# Values estimated by a neural network for real and hypothetical materials (not calculations)

Crystal	Space group	Case	Functional	Unrelaxed defect formation energy [eV]
SnNbS2	P63/mmc	neutral Vac(Sn), tin-rich environment	ML-r2SCAN	0.62
PtCu	Pm-3m	neutral Cu vacancy, Cu-rich	ML-r2SCAN	1.33
Ga4SbAs3	P-43m	neutral Vac(As), arsenic-rich environment	ML-r2SCAN+rVV10	3.89
Ta5N6	C2/m	neutral N vacancy, N-rich	ML-r2SCAN	3.01
MoTc	Pmma	neutral Vac(Tc), technetium-rich environment	ML-r2SCAN	2.75
BeY2F8	C2/m	neutral Vac(F), fluorine-rich environment	ML-r2SCAN	6.6
La4ZnGe3	Pmm2	neutral Ge vacancy, Ge-rich	ML-r2SCAN	2.65
Ni3PtGa6	R-3m	neutral Vac(Ni), nickel-rich environment	ML-r2SCAN	1.11
La3Pd4Al7	C2/m	neutral Vac(La), lanthanum-rich environment	ML-r2SCAN	3.53
Cu2ZnTiTe4	I-42m	neutral Vac(Zn), zinc-rich environment	ML-r2SCAN+rVV10	1.61
La3CrWO6N3	P63/m	neutral N vacancy, N-rich	ML-r2SCAN	3.02
TiMo7S16	Cm	neutral Vac(Mo), molybdenum-rich environment	ML-r2SCAN	6.6
CdFeO3	Pnma	neutral Vac(Fe), iron-rich environment	ML-r2SCAN+U	8.3
Sr2RuSe4	I4/mmm	neutral Vac(Ru), ruthenium-rich environment	ML-r2SCAN	1.40
lutetium orthovanadate (LuVO4)	I41/amd	neutral Va(V), vanadium-rich environment	ML-r2SCAN	17.5